Estimates, from a fitted model

For gallium monoxide (GaO) (P6̄m2): ML-estimated C33 ≈ 142 GPa